Estimated by a model fitted to DFT

| compound | method | remark | result |
|---|---|---|---|
| BaTiO$_3$(11$\bar{2}$0) (R3m) grown on K$_2$HgO$_2$(001) (I4/mmm) | ML-estimated r²SCAN+rVV10 | - | work per unit area to separate the interface into two free surfaces 0.35 J m⁻² |
| LaRu$_2$(100) (Fd$\bar{3}$m) grown on CsPbBr$_3$(100) (Pm$\bar{3}$m) | ML-estimated r²SCAN+rVV10 | this method failed a lab check: work of separation | work per unit area to separate the interface into two free surfaces 1.31 J m⁻² |
| P6/mmm YGa2(0001) on Fd-3m Lu2Ti2O7(110) | ML-estimated r²SCAN+rVV10 | this method failed a lab check: work of separation | work per unit area to separate the interface into two free surfaces 1.67 J m⁻² |
| NbRu(111) (P4/mmm) grown on WSi$_2$(001) (I4/mmm) | ML-estimated r²SCAN+rVV10 | - | work per unit area to separate the interface into two free surfaces 4.88 J m⁻² |
| Ta(110) (Im$\bar{3}$m) grown on K$_2$PtS$_2$(001) (Immm) | ML-estimated r²SCAN+rVV10 | this method failed a lab check: work of separation | work per unit area to separate the interface into two free surfaces 0.35 J m⁻² |
| PaAs(100) (Fm$\bar{3}$m) grown on TlAlF$_4$(001) (P4/mmm) | ML-estimated r²SCAN+rVV10 | this method failed a lab check: work of separation | work per unit area to separate the interface into two free surfaces 0.29 J m⁻² |
| Cu$_2$CdSnS$_4$(001) (I$\bar{4}$2m) grown on LaCuO$_2$(01$\bar{1}$2) (R$\bar{3}$m) | ML-estimated r²SCAN+rVV10 | - | work per unit area to separate the interface into two free surfaces 0.66 J m⁻² |
| CdGeAs$_2$(110) (I$\bar{4}$2d) grown on CdS(110) (F$\bar{4}$3m) | ML-estimated r²SCAN+rVV10 | - | work per unit area to separate the interface into two free surfaces 1.15 J m⁻² |
| Cu(001) on top of WB(110) (α-MoB structure) | ML-estimated r²SCAN+rVV10 | this method has passed no lab check, and failed one on pairs that react | reversible work per unit area to separate the interface into two free surfaces 3.21 J m⁻² |
| Co(0001) (P6$_3$/mmc) grown on TbHg(110) (Pm$\bar{3}$m) | ML-estimated r²SCAN+rVV10 | - | work per unit area to separate the interface into two free surfaces 3.12 J m⁻² |
| B$_6$P(01$\bar{1}$2) (R$\bar{3}$m) grown on MoTe$_2$(0001) (P6$_3$/mmc) | ML-estimated r²SCAN+rVV10 | - | work per unit area to separate the interface into two free surfaces 0.56 J m⁻² |
| SiC(100) (F$\bar{4}$3m) grown on Ge(100) (Fd$\bar{3}$m) | ML-estimated r²SCAN+rVV10 | - | work per unit area to separate the interface into two free surfaces 3.14 J m⁻² |